Rough figures, taken from calculations and perturbed at random.

For a Zr_Hf-V_O pair in polar orthorhombic HfO₂ (#29), the transition level above valence band (+2/+1) at the approximate PBE0 level of theory is about 4.13 eV.
According to approximate r2SCAN+rVV10 with HSE06 band edges, the hole barrier from the lower sheet into the upper for LaOBr on Mo0.75W0.25Te2 (remark: this method failed a lab check: barrier for holes) equals 3.32 eV.
In approximate HSE06, the binding energy (positive if they attract) (between neutral defects) associated with a Mg_Zr-V_O pair in baddeleyite (ZrO₂) is about 6.2 eV.
Using approximate PBE0, we find that the transition level above valence band (+1/0) for V_O in C-type Sc₂O₃ is 4.61 eV.
